These calculated values have been blurred a little, so none is exact

GaN, C_N–Si_Ga complex / approximate DFT-HSE06 / complex binding energy (neutral pair from neutral constituents, positive means attraction): 3.04 eV
o-HfO2 (space group Pca2_1), V_Hf–H_i complex / approximate DFT-HSE06 (remark: v_Hf can rearrange into a lower defect) / complex binding energy (V_Hf^{2-} + H_i^{1+} → (V_Hf–H_i)^{1-}, positive means attraction): 1.96 eV